Estimated by a model fitted to DFT

{"compound": "bixbyite indium oxide", "space_group": "Ia-3", "system": "complex of a substitutional carbon impurity at the indium site and a substitutional carbon impurity at the oxygen site", "method": "surrogate HSE", "association energy ((C_In–C_O)^+ from C_In^+ + C_O^2+ + 2 e⁻, > 0 is attractive) [eV]": 3.28}